Formula  Space group  Method  Result
(100)-oriented Mg2CdF6 surface  #136  ML-r2SCAN  surface energy σ 0.73 J m-2
VCoSi on AlP(110)  -  ML-r2SCAN  specific interfacial energy 1.83 J m-2
Sc4Ti2Si9  #81  ML-r2SCAN  formation energy from the elements -0.61 eV per atom
single-layer GaS/VN(100) interface  -  ML-r²SCAN+rVV10  work per unit area to rigidly separate the interface 0.49 J m-2